Formula  Space group  System  Functional  Solution enthalpy referenced to the pure solute element [eV]
Re  P63/mmc  dilute Zr solute  ML-r²SCAN  0.6
body-centered cubic rhodium metal  -  isolated O impurity  ML-r²SCAN  0.9
copper (Cu)  P4₁32, cubic  isolated Bi impurity  ML-r²SCAN  1.7